crystal	theory	remark	static dielectric constant ε0
amorphous In37Nb28Sn23Zn12 oxide	ML-DFT (r2SCAN)	a learned potential made the glass	17.7
amorphous 53.8La2O3–29.2TiO2–16.9MgO (mol%)	ML-DFT (r2SCAN)	a learned potential made the glass	24.5
amorphous Sc35Zn30S23Hf12 oxide	ML-DFT (r2SCAN)	a learned potential made the glass	13.4
amorphous Si72Ta21Sr7 oxynitride with 59% N	ML-DFT (r2SCAN)	a learned potential made the glass	10.3
amorphous Zr0.87Al0.08Ge0.05O0.94N0.68	ML-DFT (r2SCAN)	a learned potential made the glass	26.6
amorphous 54SnO2–46ZrO2 (mol%)	ML-DFT (r2SCAN)	a learned potential made the glass	17.7
amorphous Ta47C33H12O8 (density 2.171 g/cm³)	ML-DFT (r2SCAN)	a learned potential made the glass	16.2
amorphous 93MgO–7Bi2O3 (mol%)	ML-DFT (r2SCAN)	a learned potential made the glass	12.5
amorphous Al43Ge24W17S16 oxide	ML-DFT (r2SCAN)	a learned potential made the glass	6.42
amorphous Si10Sb11Se79	ML-DFT (r2SCAN)	a learned potential made the glass	10.8
amorphous Ge61Te31P8	ML-DFT (r2SCAN)	a learned potential made the glass	28.5
amorphous 41.4Ta2O5–25.2Nb2O5–13.5Al2O3–19.8HfO2 (mol%)	ML-DFT (r2SCAN)	a learned potential made the glass	17.0
amorphous B0.84Ca0.16O0.45N0.647	ML-DFT (r2SCAN)	a learned potential made the glass	6.92
amorphous Zr67Te26Zn7 oxide	ML-DFT (r2SCAN)	a learned potential made the glass	20.5
amorphous Al0.93Hf0.07O1.174N0.241	ML-DFT (r2SCAN)	a learned potential made the glass	9.7
amorphous 90SiO2–10WO3 (mol%)	ML-DFT (r2SCAN)	a learned potential made the glass	4.21
amorphous Ge22Sb14Se35S29	ML-DFT (r2SCAN)	a learned potential made the glass	10.6
amorphous Si0.71Sr0.22Y0.07O1.38N0.243	ML-DFT (r2SCAN)	a learned potential made the glass	7.8
amorphous 59.1SiO2–13.6Ta2O5–27.3TiO2 (mol%)	ML-DFT (r2SCAN)	a learned potential made the glass	8.7
amorphous Hf29N49H22 (density 1.986 g/cm³)	ML-DFT (r2SCAN)	a learned potential made the glass	16.3
amorphous Si49Al32W14B5 oxide	ML-DFT (r2SCAN)	a learned potential made the glass	5.22
amorphous 67.5SiO2–10.7Al2O3–7.7B2O3–14.2ZrO2 (mol%)	ML-DFT (r2SCAN)	a learned potential made the glass	5.35
amorphous Si58N27H15 (density 2.491 g/cm³)	ML-DFT (r2SCAN)	a learned potential made the glass	12.3
amorphous 82SiO2–18MgO (mol%)	ML-DFT (r2SCAN)	a learned potential made the glass	4.73
amorphous Ti58Al17Nb14Ta11 oxide	ML-DFT (r2SCAN)	a learned potential made the glass	23.4
amorphous 26.1In2O3–40.8SnO2–14.8Al2O3–18.3ZnO (mol%)	ML-DFT (r2SCAN)	a learned potential made the glass	14.1
amorphous 52.4TiO2–14.6Ta2O5–25.6SiO2–7.3Al2O3 (mol%)	ML-DFT (r2SCAN)	a learned potential made the glass	14.6
amorphous 63.9In2O3–36.1HfO2 (mol%)	ML-DFT (r2SCAN)	a learned potential made the glass	17.3
amorphous Hf0.42Al0.35Si0.23O0.73N0.73	ML-DFT (r2SCAN)	a learned potential made the glass	14.8
amorphous 22Al2O3–41.5HfO2–36.6SiO2 (mol%)	ML-DFT (r2SCAN)	a learned potential made the glass	9.6
amorphous Si54S46	ML-DFT (r2SCAN)	a learned potential made the glass	7.31
amorphous Ge25Sb35Te23Se17	ML-DFT (r2SCAN)	a learned potential made the glass	34.3